None of the values below was calculated or measured; each is a machine-learned estimate of what the named method would yield. Some random noise has been added.

The pairing energy for neutral pair from neutral constituents (positive = bound) obtained with ML-estimated HSE06 for Mg on Al's site next to Se on As's site in zinc-blende AlAs (F-43m) is 2.5 eV.
Estimated dopant segregation energy (best interface site relative to the semiconductor interior, negative if the interface is preferred) for hydrogen at an interstitial site located at the Si(100)/YGe (CrB type) boundary (remark: an idealized interface) (ML-estimated r2SCAN): -1.91 eV.
Note that the ML-estimated HSE06 binding energy (positive if they attract) (between neutral defects) for the (Li_Ge–N_Ge) defect complex in zinc-blende Si0.5Ge0.5 (alloy with ordered site occupancy) is 1.5 eV.
Density functional theory with ML-estimated HSE06 puts the binding energy (positive if they attract) (between neutral defects) for the Pt-W pair (Pt_Si–W_Si) in silicon at about 0.88 eV.
The ML-estimated HSE06 prediction for the pairing energy (neutral pair from neutral constituents, isolated defects minus complex) of a pair made of a Cd substitutional on Si and a vanadium substitutional on Si in zinc-blende SiGe (F-43m, ordered alloy structure) is 0.9 eV.
Note on molybdenum at an interstitial site at the plane of contact between Gd3Si5 and SiGe(110) (remark: an idealized interface): segregation energy (final minus initial energy as the dopant leaves the semiconductor interior for the best interface site) with ML-estimated r2SCAN is -3.4 eV.
In the case of interstitial Li next to interstitial O in rutile GeO2 (P42/mnm), the E_bind (energy cost of separating the pair) for neutral defects from ML-estimated HSE06 is 1.8 eV.
